According to ML-r2SCAN+U, the (010) surface of Mo2AsPO10 (Pna21) (from the bulk band edges) has an E_vac − E_VBM of 8.8 eV.

According to ML-r2SCAN+rVV10 with HSE06 band edges, F on Se's site in CrAl2Se4 (P4/nnc) (remark: further charges may be stable) has a donor level (+/0) above Ev of 1.2 eV.